Machine-learning estimates, not calculations

Formula	Symmetry	Case	Functional	Result
rutile tin(IV) oxide	P4$_{2}$/mnm	indium–lutetium complex ($\mathrm{In_{Sn}}$–$\mathrm{Lu_{Sn}}$)	ML-HSE	binding energy E$_{b}$ ($\mathrm{In_{Sn}}$ (q = -1) + $\mathrm{Lu_{Sn}}$ (q = 0) ⇌ ($\mathrm{In_{Sn}}$–$\mathrm{Lu_{Sn}}$) (q = -1), positive = bound) 0.34 eV
monoclinic HfO2	P21/c	Be on Hf's site next to interstitial K	estimated HSE	binding energy E$_{b}$ ($\mathrm{Be_{Hf}}$ (q = 0) + $\mathrm{K_{i}}$ (q = +1) ⇌ ($\mathrm{Be_{Hf}}$–$\mathrm{K_{i}}$) (q = +1), positive = bound) 1.34 eV